Surrogate-model predictions

Q: What does estimated HSE06 give for a Zr atom occupying an Al site next to a Cr_i interstitial in wurtzite AlN (remark: shallow levels aren't counted)?
A: The (+2/+1) level measured from the valence band maximum is 2.89 eV.

Task: estimate the ML-predicted HSE06 result for a complex of the Sc-on-Mg substitution and a single Ca atom replacing Mg at nearest-neighbour separation in rock-salt MgO (remark: shallow levels aren't counted).
Answer: ε(0/-1) − E_V 6.46 eV

Task: estimate the ML-estimated HSE06 result for zinc substituting for titanium paired with a fluorine interstitial in anatase TiO2 in I41/amd (remark: shallow levels aren't counted).
Answer: transition level above valence band (0/-1) 1.12 eV

Q: What does ML-predicted HSE06 give for a nearest-neighbor pair of an O vacancy and a Se atom occupying an O site in monoclinic ZrO2 (remark: shallow levels aren't counted)?
A: The thermodynamic charge transition level (0/-1) from the valence band is 4.94 eV.

Q: What does ML-estimated HSE06 give for C on Mo's site next to Ca on Mo's site in 2H-MoS2 in P63/mmc (remark: shallow levels aren't counted)?
A: The 0/-1 thermodynamic level (from VBM) is 0.36 eV.

Task: estimate the estimated HSE06 result for Sn substituting for Hf next to Ti on the Hf site in hafnon, HfSiO4 (remark: shallow levels aren't counted).
Answer: (0/-1) level measured from the valence band maximum 3.76 eV

Q: What does ML-estimated HSE06 give for the F_O-S_O complex in wurtzite BeO (remark: shallow levels aren't counted)?
A: The ε(+2/+1) above the valence band maximum is 0.79 eV.

Task: estimate the ML-predicted HSE06 result for I occupying one O site paired with a single Hf atom replacing O at nearest-neighbour distance in monoclinic HfO2 (remark: shallow levels aren't counted).
Answer: thermodynamic +1/0 level above the valence band 4.72 eV